monoclinic Cu2Ti3O8 in C2/m; ML-r2SCAN+U+rVV10; estimated energy gap 1.93 eV
orthorhombic Zr2Nb3Al3SiC2 in Cmcm; ML-DFT-r2SCAN; compression modulus 168 GPa
monoclinic Lu14Mo5O36 in C2, vacancy on the O sublattice (V_O); ML-DD-RSH-CAM (remark: further charges may be stable); trap level Et − Ev (0/1+) 4.24 eV
iridium(110) on an indium phosphide (110) substrate; ML-r2SCAN+rVV10 (remark: this method failed a lab check); work of separation W_sep 3.62 J/m²
monoclinic Mg6In29Si2Ni in C2/m; ML-DFT-r2SCAN; formation enthalpy 0.00 eV per atom
Fm-3m MgO(100) on P63/mmc YCuO2(11-22), fit 3; ML-r2SCAN+rVV10 (remark: this method failed a lab check); work of separation W_sep 1.07 J/m²
Li2MnCO4 in Pnma; ML-r2SCAN+U (remark: without LO-TO splitting); ω_max(Γ) 1470 cm^-1
rhombohedral magnesium zirconate (MgZrO3) in R-3, F substituting for O (F_O); ML-DFT-HSE06 (remark: further charges may be stable); trap level Et − Ev (1−/0) 5.54 eV
rhombohedral YMg18Cu2Ge3 in R-3m; ML-DFT-r2SCAN; plasma energy 3.71 eV
amorphous Ta82P9Cu9 oxide; ML-r2SCAN+rVV10 (remark: a learned potential made the glass); density 6.92 g cm⁻³
monolayer SnS2 on Cu(111); ML-r2SCAN+rVV10 with HSE06 band edges (remark: this method failed a lab check); n-type Schottky barrier height 0.25 eV
interface of InxAl1−xAs (x = 0.6875) with In0.9375Al0.0625As0.3125P0.6875 on a (001) InAs substrate; ML-HSE06 with spin–orbit coupling (remark: this method failed a lab check); conduction band offset of In0.9375Al0.0625As0.3125P0.6875 with respect to In0.6875Al0.3125As 0.00 eV
monoclinic Sm3In6Si3BiSe9 in P21; ML-DFT-HSE06 (remark: 4f levels left out); estimated energy gap 0.91 eV
Co3W on a-Al2O3; ML-DFT-r2SCAN (remark: a learned potential made the glass; this method failed a lab check); eWF 4.32 eV
Ir43Ta36Cu21 metallic glass (at.%); ML-DFT-r2SCAN (remark: a learned potential made the glass); density 16.15 g cm⁻³
monoclinic As4Te5Se in Cm; ML-r2SCAN+rVV10; elastic shear modulus 19.3 GPa
(110) orthorhombic ditungsten carbide surface; ML-DFT-r2SCAN; E_vac − EF 4.31 eV
(102) tetragonal TiZnGe surface in P4/nmm; ML-DFT-r2SCAN; CO adsorption energy (r2SCAN) -1.43 eV
amorphous Zn46Si26W19Ge9 oxide; ML-r2SCAN+rVV10 (remark: a learned potential made the glass); density 4.78 g cm⁻³
monoclinic Au3AlSn in C2/m; ML-DFT-r2SCAN; elastic shear modulus 22.6 GPa
tetragonal Ba4Pb3O10 in I4/mmm; ML-DFT-r2SCAN; orientation-averaged linear expansion coefficient α(300 K) 11.4 ppm/°C
monoclinic Cu2CdSiSeS3 in Cm, In substituting for Cd (In_Cd); ML-r2SCAN with HSE06 band edges (remark: further charges may be stable); trap level Et − Ev (0/1+) 1.63 eV
P42/nmc HfO2(001) on I4mm CaSrTi2O6(110) [perovskite (100)]; ML-r2SCAN+rVV10 (remark: this method failed a lab check); work of separation W_sep 1.63 J/m²
monoclinic Ba5Ge4 in C2/m; ML-DFT-r2SCAN; elastic shear modulus 17.6 GPa